Q: What does ML-r²SCAN with HSE06 band edges give for Al on Mg's site in Mg3BN3 in P4/mmm (remark: further charges may be stable)?
A: The donor ionization energy (+/0) is 0.0 eV.

Task: estimate the ML-r²SCAN with HSE06 band edges result for the Dy(Cd) defect in ordered Cd0.2Mg0.8O in No. 119 (remark: further charges may be stable; 4f levels left out).
Answer: donor ionization energy (+/0) 0.1 eV

Q: What does ML-DFT-HSE06 give for Sb on Ge's site in Ba2Ge in Pnma (remark: further charges may be stable)?
A: The donor ionization energy (+/0) is 0.0 eV.

Q: What does ML-DFT-HSE06 give for the Nb(Zr) defect in Ra2Zr2AsP3 in No. 5 (remark: further charges may be stable)?
A: The donor ionization energy (+/0) is 0.2 eV.

Task: estimate the ML-DFT-HSE06 result for the N(O) defect in Ca2GaO2(AsO4) in No. 36 (remark: further charges may be stable).
Answer: donor ionization energy (+/0) 4.0 eV

Task: estimate the ML-DD-RSH-CAM result for the Pd(Ra) defect in Ra4PdTi2O10 in No. 64 (remark: further charges may be stable).
Answer: donor ionization energy (+/0) 3.0 eV

Q: What does ML-DFT-HSE06 give for the Si(Na) defect in Na3Nb2VTe6 in No. 193 (remark: further charges may be stable)?
A: The donor ionization energy (+/0) is 0.2 eV.

Task: estimate the ML-r²SCAN+rVV10 with HSE06 band edges result for the Cl(Te) defect in barium monotelluride in No. 225 (remark: further charges may be stable).
Answer: donor ionization energy (+/0) 0.0 eV

Task: estimate the ML-DFT-HSE06 result for the N(Se) defect in iron diselenide in No. 58 (remark: further charges may be stable).
Answer: donor ionization energy (+/0) 1.1 eV

Task: estimate the ML-DFT-HSE06 result for the Cl(O) defect in YGaO3 in No. 167 (remark: further charges may be stable).
Answer: donor ionization energy (+/0) 0.1 eV

Q: What does ML-r²SCAN with HSE06 band edges give for the N(O) defect in stillwellite-type LaSiBO5 in No. 144 (remark: further charges may be stable)?
A: The donor ionization energy (+/0) is 6.6 eV.

Task: estimate the ML-DFT-HSE06 result for the Te(i) defect in zinc telluride (remark: further charges may be stable).
Answer: donor ionization energy (+/0) 1.9 eV

Q: What does ML-r²SCAN+rVV10 with HSE06 band edges give for the Au(i) defect in Au2UTe3 in No. 12 (remark: further charges may be stable)?
A: The donor ionization energy (+/0) is 0.3 eV.

Task: estimate the ML-DFT-HSE06 result for S on F's site in Rb2PdF6 in Fm-3m (remark: further charges may be stable).
Answer: donor ionization energy (+/0) 2.7 eV

Task: estimate the ML-DFT-HSE06 result for the Se(Sb) defect in YPdSb in No. 216 (remark: further charges may be stable).
Answer: donor ionization energy (+/0) 0.0 eV

Q: What does ML-DFT-HSE06 give for La on Mg's site in K2MgH4 in I4/mmm (remark: further charges may be stable)?
A: The donor ionization energy (+/0) is 1.3 eV.

Q: What does ML-DFT-HSE06 give for the Si(B) defect in CaMgB14 in No. 74 (remark: further charges may be stable)?
A: The donor ionization energy (+/0) is 0.1 eV.

Q: What does ML-DFT-HSE06 give for the Hf(Y) defect in yttrium(III) fluoride in No. 165 (remark: further charges may be stable)?
A: The donor ionization energy (+/0) is 2.0 eV.

Q: What does ML-DFT-HSE06 give for the H(i) defect in aluminium nitride in No. 186 (remark: further charges may be stable)?
A: The donor ionization energy (+/0) is 2.1 eV.

Task: estimate the ML-DFT-HSE06 result for the Cu(i) defect in chalcopyrite copper aluminium ditelluride (remark: further charges may be stable).
Answer: donor ionization energy (+/0) 0.8 eV

Task: estimate the ML-r²SCAN with HSE06 band edges result for the O(i) defect in C28H24N2O2S in No. 5 (remark: further charges may be stable).
Answer: donor ionization energy (+/0) 3.6 eV

Q: What does ML-DD-RSH-CAM give for the S(F) defect in lithium antimony hexafluoride in No. 148 (remark: further charges may be stable)?
A: The donor ionization energy (+/0) is 4.9 eV.

Q: What does ML-DFT-HSE06 give for interstitial O in SBr2O6 in C2/c (remark: further charges may be stable)?
A: The donor ionization energy (+/0) is 2.7 eV.

Q: What does ML-DD-RSH-CAM give for the O(i) defect in dibarium germanate in No. 14 (remark: further charges may be stable)?
A: The donor ionization energy (+/0) is 5.4 eV.